Q: What does ML-DFT-r2SCAN give for SrPd2As2 [P4/mmm]?
A: The elastic constant (C11) is 134 GPa.

Q: What does ML-DFT-r2SCAN give for Na₉Sn₄ [P6₃/mmc]?
A: The elastic constant (C11) is 40 GPa.

Q: What does ML-r²SCAN+U give for CeH₂CP₂O₆ [C2/m]?
A: The elastic constant (C11) is 96 GPa.

Q: What does ML-DFT-r2SCAN give for Cs2La2Ti3O10 [Cmm2]?
A: The elastic constant (C11) is 203 GPa.

Q: What does ML-r²SCAN+U give for Na₇NiF₁₂ [R3̄]?
A: The elastic constant (C11) is 64 GPa.

Q: What does ML-DFT-r2SCAN give for Mo6RuAl6 [R-3m]?
A: The elastic constant (C11) is 358 GPa.

Q: What does ML-DFT-r2SCAN give for Y6Pd2In [Immm]?
A: The elastic constant (C11) is 94 GPa.

Q: What does ML-DFT-r2SCAN give for Ta₃C₂Sb₂ [P4̄]?
A: The elastic constant (C11) is 218 GPa.